# Learned estimates of DFT results for possibly hypothetical materials

ML-r²SCAN run on La4AsS3 [R-3m] finished: G = 43.1 GPa
ML-r2SCAN+rVV10 run on CaEr2O4 [Fd-3m] finished: G = 52 GPa
ML-r²SCAN run on MnGa4 [P4/mmm] finished: G = 54 GPa
ML-r2SCAN+rVV10 run on Sc4AsTe2 [Cmcm] finished: G = 35.7 GPa